## Sc4Ti2Mn3Si3Ni6 [Cmm2], Mn and Si on each other's sites, charge: 0
ML-r2SCAN results
energy to exchange two nearby atoms: 0.90 eV